crystalline Hf3VN4 electrode on a-HfSiO4, with 4.5 interfacial O atoms per nm²; ML-r2SCAN (remark: a learned potential made the glass); work of adhesion W_ad for rigid separation 3.7 J/m²
Tl3Sn electrode on a-ZrO2; ML-r2SCAN (remark: a learned potential made the glass); work of adhesion W_ad for rigid separation 0.3 J/m²
Fe3Sc electrode on a-ZrO2; ML-r2SCAN (remark: a learned potential made the glass); work of adhesion W_ad for rigid separation 3.7 J/m²
Pt3Ag electrode on a-ZrO2, with 2 interfacial O atoms per nm²; ML-r2SCAN (remark: a learned potential made the glass); work of adhesion W_ad for rigid separation 2.0 J/m²